Read every value below as a machine-learned estimate of what the stated method would give, not as a calculation or measurement. Some random noise has been added.

The ML-estimated r2SCAN meta-GGA segregation energy for a single tellurium atom replacing Si at the boundary between Si(110) and a film of Cd (remark: an idealized interface) is -2.08 eV.
Applied to the Sn-Cr pair (SnGe–CrSi) in zinc-blende Si$_{0.5}$Ge$_{0.5}$ (F$\bar{4}$3m, chemically ordered alloy), ML-estimated HSE06 hybrid DFT gives the association energy (neutral defects, positive if bound) as 0.5 eV.
The ML-estimated r2SCAN+rVV10 functional places the work of separation after relaxation for a layer of In(101) on a substrate of VSi-terminated A15-type V$_3$Si(001) with an amount of hydrogen equivalent to 0.83 ML sandwiched between them (remark: this method has passed no lab check, and failed one on pairs that react) at about 1.4 J m-2.
For the Sc interstitial complexed with a substitutional S impurity in diamond cubic Si, the ML-estimated HSE06 hybrid DFT pairing energy (neutral pair from neutral constituents, > 0 is attractive) is 1.2 eV.
